Values estimated by a neural network for real and hypothetical materials

Sr2Sb2Pd3Rh (space group Pnnm) was studied in ML-DFT-r2SCAN, where its shear modulus G equals 29 GPa. Within ML-DFT-r2SCAN, Ag8CuIn7Sc5Sr (space group #166) is found to have a shear modulus G of 32 GPa. Within ML-DFT-r2SCAN, Sr33MgAl3SiC6N35 (space group Pmn21) is found to have a shear modulus G of 32 GPa. VInNb (space group #156) was studied in ML-DFT-r2SCAN, where its shear modulus G equals 53 GPa. NbLaO4 (space group #60) was studied in ML-r2SCAN+rVV10, where its shear modulus G equals 45 GPa. BiTeAsSe5 (space group #11) was studied in ML-r2SCAN+rVV10, where its shear modulus G equals 12 GPa. Within ML-DFT-r2SCAN, BaSO4 (space group #141) is found to have a shear modulus G of 18 GPa. Within ML-DFT-r2SCAN, MgZn2In (space group Amm2) is found to have a shear modulus G of 19 GPa.